ML estimates for materials that may not exist.

P63/mmc Ti(0001) on R-3m La2GeI2(0001) / ML-r2SCAN+rVV10 (remark: this method failed a lab check) / work of separation: 1.15 J/m²
Pna21 ZnCl2(010) on I41/amd ZrSiO4(100) / ML-r2SCAN+rVV10 (remark: this method failed a lab check) / work of separation: 0.85 J/m²
tetragonal Ta2Si (101)/tetragonal SnO2 (101) interface / ML-r2SCAN+rVV10 (remark: this method failed a lab check) / work of separation: 3.77 J/m²
P63/mmc K3Bi(10-10) on P63/mmc Tm(10-10), fit 3 / ML-r2SCAN+rVV10 (remark: this method failed a lab check) / work of separation: 0.88 J/m²
Mn5Si3-type Y5Si3 (10-10)/trigonal NiTe2 (0001) interface / ML-r2SCAN+rVV10 (remark: this method failed a lab check) / work of separation: 2.15 J/m²
P-3m1 HfS2(0001) on Fddd RuAl2(111) / ML-r2SCAN+rVV10 (remark: this method failed a lab check) / work of separation: 0.90 J/m²
tetragonal XeIF7 (112)/cubic SrTiO3 (100) interface, coincidence cell 2 / ML-r2SCAN+rVV10 (remark: this method failed a lab check) / work of separation: 0.69 J/m²
hexagonal NbAu2 (10-11)/rhombohedral Ba3As2O8 (01-12) interface, coincidence cell 2 / ML-r2SCAN+rVV10 (remark: this method failed a lab check) / work of separation: 1.00 J/m²
cubic NdB6 (111)/orthorhombic ZrGe2 (021) interface / ML-r2SCAN+rVV10 (remark: this method failed a lab check) / work of separation: 1.43 J/m²
cubic Ar (100)/tetragonal NdOBr (001) interface / ML-r2SCAN+rVV10 (remark: this method failed a lab check) / work of separation: 0.13 J/m²
tetragonal ZnSiAs2 (110)/cubic Sc2O3 (100) interface / ML-r2SCAN+rVV10 (remark: this method failed a lab check) / work of separation: 1.30 J/m²
tetragonal TiAl (101)/tetragonal WO3 (001) interface / ML-r2SCAN+rVV10 (remark: this method failed a lab check) / work of separation: 2.51 J/m²
I4/mcm Ir3Si(001) on P63/mmc Tb(10-10) / ML-r2SCAN+rVV10 (remark: this method failed a lab check) / work of separation: 4.89 J/m²
hexagonal Re (0001)/tetragonal SnO2 (100) interface / ML-r2SCAN+rVV10 (remark: this method failed a lab check) / work of separation: 2.77 J/m²
ferroelectric orthorhombic HfO2 (100)/rhombohedral CuAlO2 (01-12) interface / ML-r2SCAN+rVV10 (remark: this method failed a lab check) / work of separation: 1.85 J/m²
Pm-3m Fe4N(100) on Fm-3m Ca(110) / ML-r2SCAN+rVV10 (remark: this method failed a lab check) / work of separation: 2.20 J/m²
orthorhombic Zr3AlN (001)/half-Heusler YNiSb (110) interface / ML-r2SCAN+rVV10 (remark: this method failed a lab check) / work of separation: 2.39 J/m²
cubic SrTl (111)/monoclinic Sc2Si2O7 (110) interface / ML-r2SCAN+rVV10 (remark: this method failed a lab check) / work of separation: 0.80 J/m²
hexagonal PtSn (10-11)/hexagonal InGaO3 (10-10) interface / ML-r2SCAN+rVV10 (remark: this method failed a lab check) / work of separation: 1.41 J/m²
cubic ZrRu (110)/rhombohedral Al4C3 (0001) interface / ML-r2SCAN+rVV10 (remark: this method failed a lab check) / work of separation: 1.97 J/m²
trigonal ZrS2 (0001)/tetragonal BaSe3 (001) interface / ML-r2SCAN+rVV10 (remark: this method failed a lab check) / work of separation: 0.21 J/m²
Im-3m Cr(100) on Cmcm CaAg(001) / ML-r2SCAN+rVV10 (remark: this method failed a lab check) / work of separation: 1.74 J/m²
cubic NiAl (110)/rhombohedral Bi4Se3 (0001) interface / ML-r2SCAN+rVV10 (remark: this method failed a lab check) / work of separation: 0.90 J/m²
polar orthorhombic ZrO2 (100)/tetragonal SrMoO4 (001) interface, coincidence cell 2 / ML-r2SCAN+rVV10 (remark: this method failed a lab check) / work of separation: 1.89 J/m²